Calculated results with some random noise added

We ran approximate DFT-HSE06 on a complex of a Si-on-Hf substitution and a La-on-Hf substitution (Si_Hf–La_Hf) in o-hafnia (Pca2_1, #29) and found that its complex binding energy for neutral pair from neutral constituents (> 0 is attractive) is 1.66 eV.